Im-3m W(110) on P63/mmc AgCoO2(0001) was studied in ML-r²SCAN+rVV10 with HSE06 band edges (remark: this method failed a lab check), where its electron barrier height equals 1.57 eV. Within ML-r²SCAN+rVV10 with HSE06 band edges, the cubic ThTe(111)/orthorhombic NdRhO$_3$(011) interface (remark: this method failed a lab check; 4f levels left out) is found to have an electron barrier height of 0.65 eV.